None of the values below was calculated or measured; each is a machine-learned estimate of what the named method would yield. Some random noise has been added.

The estimated r2SCAN functional places the relaxed work of adhesion for TiSi-ended Ti5Si3(0001) (Mn5Si3 structure) covered first with 5.6e14 atoms/cm² of H and then with Sc(0001) (remark: not checked against measurements) at about 2.85 J/m².
Estimated HSE06 binding energy (cost of moving the two defects far apart, all species neutral) for the first-neighbour pair formed by the P_Te substitutional defect and the As-on-Cd substitution in zinc-blende CdTe: 2.08 eV.
For the interface between CuZn(110) and Co2Si-type Ni2Si(210) containing 0.45 ML of N (remark: this method has passed no lab check, and failed one on pairs that react), the relaxed separation work (lower of the values for leaving the impurity on the film or on the substrate) expected from estimated r2SCAN+rVV10 is 2.5 J/m2.
We report the estimated HSE06 complex binding energy (sum of the two neutral formation energies minus that of the neutral pair) for GeO2 (P3121) containing N at a site normally held by O and the Bi_O substitutional defect as nearest neighbours as 2.3 eV.
Applied to Sb occupying one Cu site with one Ag atom in an interstitial position as its nearest neighbour in cuprite Cu2O (remark: all defects neutral), estimated HSE06 gives the pairwise binding energy as 0.9 eV.
